Rough figures, taken from calculations and perturbed at random.

Our approximate HSE06 + spin-orbit coupling estimate of the CBM of AlN relative to Al₀.₅Ga₀.₅N for the AlGaN (Al fraction 0.5)–AlN heterointerface, pseudomorphic on GaN(0001) is 1.0 eV.
If you need the CBM of In₀.₆₂₅Al₀.₃₇₅As₀.₈₇₅P₀.₁₂₅ relative to In₀.₄₃₇₅Al₀.₅₆₂₅As₀.₈₇₅P₀.₁₂₅ for the In₀.₄₃₇₅Al₀.₅₆₂₅As₀.₈₇₅P₀.₁₂₅–In₀.₆₂₅Al₀.₃₇₅As₀.₈₇₅P₀.₁₂₅ heterointerface, pseudomorphic on InP(001), approximate HSE06 + spin-orbit coupling gives about 0.0 eV.
Estimated CBM of In₀.₃₁₂₅Al₀.₆₈₇₅As₀.₈₁₂₅P₀.₁₈₇₅ relative to In₀.₁₈₇₅Al₀.₈₁₂₅As₀.₃₁₂₅P₀.₅Sb₀.₁₈₇₅ for In0.1875Al0.8125As0.3125P0.5Sb0.1875/In0.3125Al0.6875As0.8125P0.1875 on GaAs(001) (approximate HSE06 + spin-orbit coupling): 0.3 eV.
With exchange and correlation described by approximate HSE06 + spin-orbit coupling, the CBM of GaSb relative to Al₀.₈₁₂₅Ga₀.₁₈₇₅As₀.₁₂₅Sb₀.₈₇₅ for Al0.8125Ga0.1875As0.125Sb0.875/GaSb on GaSb(001) is about -0.12 eV.
Estimated CBM of InAs relative to InAs₀.₇₅P₀.₂₅ for the InAsP (P fraction 0.25)–InAs heterointerface, pseudomorphic on GaSb(001) (approximate HSE06 + spin-orbit coupling): 0.0 eV.
Applied to the GaSb–In₀.₉₃₇₅Ga₀.₀₆₂₅As₀.₆₈₇₅Sb₀.₃₁₂₅ heterointerface, pseudomorphic on GaSb(001) (remark: a layer has next to no gap), approximate HSE06 + spin-orbit coupling gives the CBM of In₀.₉₃₇₅Ga₀.₀₆₂₅As₀.₆₈₇₅Sb₀.₃₁₂₅ relative to GaSb as -0.7 eV.
Property: CBM of AlAs relative to In₀.₅Al₀.₁₈₇₅Ga₀.₃₁₂₅P; system: In0.5Al0.1875Ga0.3125P/AlAs on GaAs(001); approximate HSE06 + spin-orbit coupling value: about 0.07 eV.
Approximate HSE06 + spin-orbit coupling predicts the CBM of GaAs₀.₂₅P₀.₇₅ relative to GaAs for the GaAs–GaAsP (P fraction 0.75) heterointerface, pseudomorphic on GaAs(001) to be 0.01 eV.
Entry for In0.0625Al0.25Ga0.6875Sb/In0.25Al0.75As0.25Sb0.75 on AlSb(001): approximate HSE06 + spin-orbit coupling CBM of In₀.₂₅Al₀.₇₅As₀.₂₅Sb₀.₇₅ relative to In₀.₀₆₂₅Al₀.₂₅Ga₀.₆₈₇₅Sb = 0.3 eV.
Using approximate HSE06 + spin-orbit coupling, we find that the CBM of Si₀.₂₅Ge₀.₇₅ relative to Si for the Si–SiGe (Ge fraction 0.75) heterointerface, pseudomorphic on Si₀.₇₅Ge₀.₂₅(001) is about -0.03 eV.
Approximate HSE06 + spin-orbit coupling | the AlAsP (P fraction 0.3125)–InAlP (In fraction 0.4375) heterointerface, pseudomorphic on GaAs(110) | CBM of In₀.₄₃₇₅Al₀.₅₆₂₅P relative to AlAs₀.₆₈₇₅P₀.₃₁₂₅ | 0.08 eV
If approximate dielectric-dependent hybrid + spin-orbit coupling is used for β-Al0.25Ga1.75O3/β-Al1.5In0.5O3 on β-AlGaO3(001), the resulting CBM of β-Al₁.₅In₀.₅O₃ relative to β-Al₀.₂₅Ga₁.₇₅O₃ is 0.8 eV.
Question: For the Ba₀.₅Sr₀.₅Hf₀.₇₅Sn₀.₂₅O₃–La₀.₅Bi₀.₅LuO₃ heterointerface, pseudomorphic on Ba₀.₅Sr₀.₅Hf₀.₇₅Sn₀.₂₅O₃(001) (remark: this method failed a lab check: barrier for electrons), what is the CBM of La₀.₅Bi₀.₅LuO₃ relative to Ba₀.₅Sr₀.₅Hf₀.₇₅Sn₀.₂₅O₃ in approximate dielectric-dependent hybrid + spin-orbit coupling? Answer: about -1.43 eV.
For reference, the approximate HSE06 + spin-orbit coupling CBM of In₀.₄₃₇₅Al₀.₅₆₂₅As₀.₁₈₇₅P₀.₈₁₂₅ relative to Zn₀.₁₂₅Mg₀.₈₇₅S₀.₈₇₅Te₀.₁₂₅ for the Zn₀.₁₂₅Mg₀.₈₇₅S₀.₈₇₅Te₀.₁₂₅–In₀.₄₃₇₅Al₀.₅₆₂₅As₀.₁₈₇₅P₀.₈₁₂₅ heterointerface, pseudomorphic on Ge(110) (remark: this method failed a lab check: barrier for electrons) is about -0.25 eV.
We report the approximate HSE06 + spin-orbit coupling CBM of In₀.₇₅Al₀.₂₅P relative to MgS for the MgS–InAlP (In fraction 0.75) heterointerface, pseudomorphic on Ge(110) (remark: this method failed a lab check: barrier for electrons) as -0.41 eV.
The CBM of AlAs₀.₇₅P₀.₂₅ relative to In₀.₅Ga₀.₅As₀.₅P₀.₅ obtained with approximate HSE06 + spin-orbit coupling for the In₀.₅Ga₀.₅As₀.₅P₀.₅–AlAsP (P fraction 0.25) heterointerface, pseudomorphic on GaAs(001) is 0.15 eV.
In approximate HSE06 + spin-orbit coupling, the CBM of ZnTe relative to CdSe associated with the CdSe–ZnTe heterointerface, pseudomorphic on ZnTe(001) is about 1.33 eV.
